Neural-network predictions for possibly hypothetical materials (not first-principles results):

ML-r2SCAN+rVV10 run on single-layer ZrSe2 contacted by Zr(0001) finished: work of adhesion W_adh for rigid separation = 2.5 J/m2
ML-r2SCAN+rVV10 run on single-layer ZrSe2 contacted by Cd(10-10) finished: work of adhesion W_adh for rigid separation = 0.5 J/m2
ML-r2SCAN+rVV10 run on single-layer WSi2N4 contacted by NbC(100) finished: work of adhesion W_adh for rigid separation = 0.4 J/m2
ML-r2SCAN+rVV10 run on single-layer GeSe contacted by TiC(100) finished: work of adhesion W_adh for rigid separation = 0.9 J/m2
ML-r2SCAN+rVV10 run on single-layer phosphorene contacted by Rh(110) finished: work of adhesion W_adh for rigid separation = 5.0 J/m2
ML-r2SCAN+rVV10 run on single-layer GaSe contacted by Y(10-10) finished: work of adhesion W_adh for rigid separation = 5.5 J/m2
ML-r2SCAN+rVV10 run on monolayer GeSe on Ag(100) finished: work of adhesion W_adh for rigid separation = 0.9 J/m2
ML-r2SCAN+rVV10 run on single-layer GaSe contacted by PdBi2 finished: work of adhesion W_adh for rigid separation = 0.3 J/m2